ML-r²SCAN predicts that Y2TiO5 (Pbam) has a B0 of 165 GPa.